Pnma YCrO3(001) on Fd-3m Ge(111), fit 2 by ML-r2SCAN+rVV10 with HSE06 band edges → VBO (YCrO3 − Ge) -2.6 eV
Li2AgSb(110) (F-43m) grown on CaH2(001) (Pnma) by ML-r2SCAN+rVV10 with HSE06 band edges → VBO (Li2AgSb − CaH2) 3.2 eV
Ag2SiS3(10-1) (P21/c) grown on K2PtCl6(111) (Fm-3m) by ML-r2SCAN+rVV10 with HSE06 band edges → VBO (Ag2SiS3 − K2PtCl6) 1.6 eV
Li2PdO2(001) (Immm) grown on LaOBr(001) (P4/nmm) by ML-r2SCAN+rVV10 with HSE06 band edges → VBO (Li2PdO2 − LaOBr) 2.7 eV
SmSI(0001) (R-3m) grown on MnF2(110) (P42/mnm) by ML-r2SCAN+rVV10 with HSE06 band edges (remark: 4f levels left out) → VBO (SmSI − MnF2) 0.8 eV
YNbO4(010) (C2/c) grown on FeSe2(010) (Pnnm) by ML-r2SCAN+rVV10 with HSE06 band edges → VBO (YNbO4 − FeSe2) -3.2 eV
TeO3(01-12) (R-3c) grown on Ge3N4(10-10) (P31c) by ML-r2SCAN+rVV10 with HSE06 band edges → VBO (TeO3 − Ge3N4) -1.6 eV
YNiSb(110) (F-43m) grown on TlInS2(0001) (P63/mmc) by ML-r2SCAN+rVV10 with HSE06 band edges → VBO (YNiSb − TlInS2) 0.8 eV
Fm-3m K2O(110) on Fd-3m Si(100) by ML-r2SCAN+rVV10 with HSE06 band edges → VBO (K2O − Si) -2.0 eV
SrF2(111) (Fm-3m) grown on CuGaSe2(110) (I-42d) by ML-r2SCAN+rVV10 with HSE06 band edges → VBO (SrF2 − CuGaSe2) -5.1 eV
SrMg2Bi2(10-11) (P-3m1) grown on SnTe(110) (Fm-3m) by ML-r2SCAN+rVV10 with HSE06 band edges → VBO (SrMg2Bi2 − SnTe) 0.3 eV
I41/a CaWO4(001) on Fm-3m PbSe(100) by ML-r2SCAN+rVV10 with HSE06 band edges → VBO (CaWO4 − PbSe) -4.0 eV
Pnma Sr2Sn(001) on I-42d MgGeAs2(110) by ML-r2SCAN+rVV10 with HSE06 band edges → VBO (Sr2Sn − MgGeAs2) 0.8 eV
YN(100) (Fm-3m) grown on TmOI(001) (P4/nmm) by ML-r2SCAN+rVV10 with HSE06 band edges (remark: 4f levels left out) → VBO (YN − TmOI) 2.9 eV
LiRhO2(10-14) (R-3m) grown on LuPO4(110) (I41/amd) by ML-r2SCAN+rVV10 with HSE06 band edges → VBO (LiRhO2 − LuPO4) 2.7 eV
P63/mmc MoSe2(0001) on Pnma Sn2S3(001) by ML-r2SCAN+rVV10 with HSE06 band edges → VBO (MoSe2 − Sn2S3) 0.2 eV